Surrogate-model predictions

HfZrO4 (Pc), Ge_Zr-V_Zr complex, an ordered alloy
functional: ML-estimated HSE06
remark: shallow levels aren't counted
depth of the -2/-4 level below the CBM: 3.64 eV